# Learned estimates of DFT results (not first-principles results)

crystal  space group  case  theory  remark  result
Pm-3n W(100) on R-3c GaF3(10-14)  -  -  ML-r²SCAN+rVV10 with HSE06 band edges  this method failed a lab check  electron barrier 1.76 eV
monoclinic AlBSe3  Cc  -  ML-HSE  -  electronic permittivity 6.04
orthorhombic C2O3S6SiSr3  P212121  T = 300 K  ML-r²SCAN  -  isotopically pure lattice thermal conductivity 0.68 W/(m K)
Ga4Co3Ni3Ir2  P2/m  (20-1) surface  ML-r²SCAN  -  work function 4.81 eV
amorphous Ge12Sr19Se38S31  -  -  ML-HSE  a learned potential made the glass  predicted gap without tail states 2.69 eV
orthorhombic MgMnO4Ti  Imma  -  ML-r²SCAN  -  shear modulus 64 GPa
CaMnSb4  Pmma  (101) surface  ML-r²SCAN  -  work function 4.21 eV
rhombohedral Sr3P2O8 (0001) grown on tetragonal HfO2 (101)  -  -  ML-r²SCAN+rVV10 with HSE06 band edges  -  valence offset (film less substrate) 1.50 eV
rhombohedral Cr3Ir11Ru6Sm3  R-3m  -  ML-r²SCAN  -  energy of formation -0.33 eV/atom
bilayer SbSe2Ge2  -  -  ML-r²SCAN+rVV10  this method failed a lab check  work of separation 0.357 J/m²
cubic NiO4Sr3  P213  (100) slab  ML-r²SCAN+rVV10  -  ionization energy 3.23 eV
cubic O8SnSr6  Fm-3m  Sr vacancy migration, ion charge: 2, path: the easiest  ML-HSE06 on a learned potential's paths  -  migration barrier 0.94 eV